Predictions of a model fitted to DFT.

Mg2RhAl (space group F-43m) by ML-DFT (r2SCAN) → V/N 16.1 Å³ per atom
LiRhZnSn (space group F-43m) by ML-r2SCAN+rVV10 → V/N 14.9 Å³ per atom
YFePt2 (space group P63/mmc) by ML-DFT (r2SCAN) → V/N 18.1 Å³ per atom
ZrTi4Mn2Cr6Co3 (space group P4/mmm) by ML-DFT (r2SCAN) → V/N 13.6 Å³ per atom
TaNb2Al7O15 (space group P42/mnm) by ML-DFT (r2SCAN) → V/N 9.79 Å³ per atom
Cs6Cl5 (space group C2/m) by ML-r2SCAN+rVV10 → V/N 45.6 Å³ per atom
La6CrSn2S14 (space group P1) by ML-DFT (r2SCAN) → V/N 24.5 Å³ per atom
MgVSi4 (space group P6/mmm) by ML-DFT (r2SCAN) → V/N 15.2 Å³ per atom
Ni3Cu3Sb2 (space group Pmmm) by ML-DFT (r2SCAN) → V/N 13.4 Å³ per atom
NaLi2SrBaPN4 (space group P21) by ML-hybrid DFT (HSE06) → V/N 14.0 Å³ per atom
LaMg9Pd3 (space group C2/m) by ML-DFT (r2SCAN) → V/N 20.4 Å³ per atom
Sr6Ag2In (space group Fmmm) by ML-DFT (r2SCAN) → V/N 38.8 Å³ per atom